Surrogate-model predictions

| Crystal | Theory | Remark | Interfacial work of separation [J m⁻²] |
|---|---|---|---|
| NbSi₂(0001) with a Ca(001) overlayer | ML-r2SCAN+rVV10 | this method has passed no lab check, and failed one on pairs that react | 1.93 |
| F-43m InAs(110) on I-42d CdSnP2(101) | ML-r2SCAN+rVV10 | - | 0.93 |
| C2/m HgCdO2(010) on Pnma SrZnO2(001) | ML-r2SCAN+rVV10 | - | 1.46 |
| ZrSi2-type HfGe₂(010) deposited on L12 VRh₃(110) | ML-r2SCAN+rVV10 | - | 4.62 |